Surrogate-model predictions

{"compound": "Pd3Te2(010)/PbSe(100) stack", "method": "surrogate r2SCAN+rVV10", "remark": "this method failed a lab check: work of separation", "work of separation (WoS) [J/m2]": 0.93}
{"compound": "Pnma CoB(210) on Fm-3m PtIn2(111)", "method": "surrogate r2SCAN+rVV10", "work of separation (WoS) [J/m2]": 2.14}
{"compound": "CsICl2(01-12)/SnSe(100) (Pnma) stack", "method": "surrogate r2SCAN+rVV10", "work of separation (WoS) [J/m2]": 0.2}
{"compound": "I-42d CuAlTe2(110) on I4/mmm Cs2HgO2(001)", "method": "surrogate r2SCAN+rVV10", "work of separation (WoS) [J/m2]": 0.38}
{"compound": "ZrSiS(001)/Tb2O2Te(102) stack", "method": "surrogate r2SCAN+rVV10", "remark": "this method failed a lab check: work of separation", "work of separation (WoS) [J/m2]": 0.55}
{"compound": "ZrGe(001)/Nb2C(100) stack", "method": "surrogate r2SCAN+rVV10", "work of separation (WoS) [J/m2]": 2.87}
{"compound": "YIr2(110)/TiAl3(101) stack", "method": "surrogate r2SCAN+rVV10", "work of separation (WoS) [J/m2]": 4.27}
{"compound": "YbIn(110)/LaPb3(100) stack", "method": "surrogate r2SCAN+rVV10", "work of separation (WoS) [J/m2]": 1.44}